Estimated by a model fitted to DFT

Task: estimate the ML-estimated r2SCAN+rVV10 result for MnPt(101) grown on Ta2C(10-10).
Answer: work of separation W_sep 4.49 J/m²

Task: estimate the ML-estimated r2SCAN+rVV10 result for Na(110) grown on rhombohedral MoS2(0001) (remark: this method failed a lab check: work of separation).
Answer: work of separation W_sep 0.85 J/m²

Task: estimate the ML-estimated r2SCAN+rVV10 result for Pmmn Cu3Sn(100) on Fd-3m Si(110) (remark: this method failed a lab check: work of separation).
Answer: work of separation W_sep 2.3 J/m²

Task: estimate the ML-estimated r2SCAN+rVV10 result for BaSrTi2O6(100) [perovskite (110)] grown on GdScO3(001).
Answer: work of separation W_sep 2.87 J/m²

Task: estimate the ML-estimated r2SCAN+rVV10 result for I4/m Ta4N5(100) on Immm V3B4(110).
Answer: work of separation W_sep 3.36 J/m²

Q: What does ML-estimated r2SCAN+rVV10 give for I4/mmm Pt2Si(101) on Fm-3m Fe3Si(111)?
A: The work of separation W_sep is 4.4 J/m².

Task: estimate the ML-estimated r2SCAN+rVV10 result for LiPb(01-12) grown on Pb3O4(100) (remark: this method failed a lab check: work of separation).
Answer: work of separation W_sep 1.63 J/m²

Task: estimate the ML-estimated r2SCAN+rVV10 result for ZrB12(100) grown on Nb3Si(100).
Answer: work of separation W_sep 4.24 J/m²